* CoZn2 (P63/mmc): ML-DFT (r2SCAN) formation energy 0.03 eV per atom
* Ru<sub>4</sub>GaPt<sub>3</sub>Sr<sub>2</sub> (No. 115): ML-DFT (r2SCAN) formation energy -0.33 eV per atom
* ordered Mg<sub>0.2</sub>Cd<sub>0.8</sub>Se<sub>0.5</sub>S<sub>0.5</sub> (No. 156), cadmium interstitial (Cd<sub>i</sub>): ML-hybrid DFT (HSE06) (remark: further charges may be stable) transition level above valence band (+1/0) 1.75 eV
* Zr<sub>4</sub>Bi<sub>2</sub>O<sub>11</sub> (No. 84): ML-DFT (r2SCAN) shear modulus 56 GPa
* InPtAs (No. 194): ML-r2SCAN+rVV10 estimated band gap 0.00 eV
* a-Sc<sub>0.9</sub>Lu<sub>0.1</sub>O<sub>0.91</sub>N<sub>0.39</sub>/GaP: ML-r2SCAN with hybrid band edges (remark: a learned potential made the glass; this method failed a lab check) electron barrier 0.85 eV
* InRbCs<sub>2</sub>O<sub>3</sub> (No. 12): ML-r2SCAN+rVV10 electron effective mass 0.40 electron masses
* (10-14) Co<sub>2</sub>BaSb<sub>2</sub>O<sub>8</sub> surface (No. 148), from the bulk band edges: ML-hybrid DFT (HSE06) ionization energy 6.92 eV
* a-(Al<sub>2</sub>O<sub>3</sub>)<sub>0.504</sub>(Ga<sub>2</sub>O<sub>3</sub>)<sub>0.205</sub>(SiO<sub>2</sub>)<sub>0.291</sub>: ML-DFT (r2SCAN) (remark: a learned potential made the glass) static dielectric constant 8.3
* BiBO (No. 14), lead incorporated on the bismuth sublattice (PbBi): ML-r2SCAN with HSE06 band edges (remark: further charges may be stable) transition level above valence band (0/-1) 1.13 eV
* Au<sub>3</sub>Ti/a-ZrO<sub>2</sub> interface, with 4.5 O/nm² at the interface: ML-DFT (r2SCAN) (remark: a learned potential made the glass) unrelaxed work of separation 3.70 J/m²
* (0001) BaZn<sub>6</sub>O<sub>17</sub>V<sub>4</sub> surface (No. 166): ML-DFT (r2SCAN) surface energy 0.65 J/m²
* AlP(001)/Ta<sub>2</sub>Si interface: ML-r2SCAN with HSE06 band edges (remark: this method failed a lab check) electron barrier 0.58 eV
* R-3m GeSb2Te4(0001) on P-4m2 AlGaAs2(001) [zincblende (100)]: ML-r2SCAN+rVV10 with HSE06 band edges valence offset (film less substrate) -0.12 eV
* scandium(III) selenite (No. 176), at 300 kelvin: ML-DFT (r2SCAN) isotopically pure lattice thermal conductivity 1.28 W/(m K)
* Rh<sub>3</sub>Ti (No. 221): ML-DFT (r2SCAN) mean linear thermal expansion at 300 K 8.8 ppm/K
* YScGe (I4/mmm): ML-DFT (r2SCAN) estimated band gap 0.00 eV
* ML HfSe<sub>2</sub>/TaSe<sub>2</sub> interface: ML-r2SCAN+rVV10 unrelaxed work of separation 0.26 J/m²
* HfNH (2L): ML-r2SCAN+rVV10 (remark: this method failed a lab check) work of separation 0.498 J/m²
* CeAc<sub>3</sub>Te<sub>2</sub>O<sub>4</sub> (No. 139): ML-DFT (r2SCAN) electron effective mass 1.61 electron masses
* Pt8Sn (I4/mmm), (411) surface: ML-DFT (r2SCAN) work function 5.28 eV
* metallic rhodium (No. 194), dilute solid solution of copper: ML-DFT (r2SCAN) heat of solution from its element 0.26 eV
* NaFeVO4 (Pnma): ML-hybrid DFT (HSE06) electronic permittivity 4.00
* (20-1) RuSn<sub>2</sub>Se<sub>6</sub> surface (No. 12), from the bulk band edges: ML-hybrid DFT (HSE06) ionization energy 5.87 eV
* CaGa9HfO15(BO3) (C2/c): ML-DFT (r2SCAN) mean lattice thermal conductivity with one isotope of each element at 300 K by the Boltzmann equation in r2SCAN 3.6 W/(m K)
* Ga<sub>14</sub>InYN<sub>16</sub> (No. 8), gallium antisite on the nitrogen site (GaN), under the most favorable growth conditions for the defect: ML-r2SCAN with HSE06 band edges (remark: further charges may be stable) formation energy with Fermi level in mid gap 4.55 eV
* Ru<sub>7</sub>Ca<sub>2</sub>B<sub>8</sub> (No. 84): ML-DFT (r2SCAN) plasma frequency 1.85 eV
* film of trirutile MgSb<sub>2</sub>O<sub>6</sub>(001) on tetragonal ZrO<sub>2</sub>(100), coincidence cell 3: ML-r2SCAN+rVV10 with HSE06 band edges valence offset (film less substrate) 0.25 eV
* Cd3SiO5 (P42/mcm), (102) surface, from the bulk band edges: ML-DFT (r2SCAN) ionization energy 6.14 eV
* Ni<sub>5</sub>Fe<sub>4</sub> (No. 12): ML-DFT (r2SCAN) plasma frequency 6.20 eV
* SnNi<sub>19</sub>Sb<sub>2</sub> (No. 67): ML-DFT (r2SCAN) (remark: without LO-TO splitting) highest zone-center phonon 309 cm⁻¹
* AlIn<sub>2</sub>F<sub>9</sub> (No. 150), at 300 kelvin: ML-DFT (r2SCAN) isotopically pure lattice thermal conductivity 3.16 W/(m K)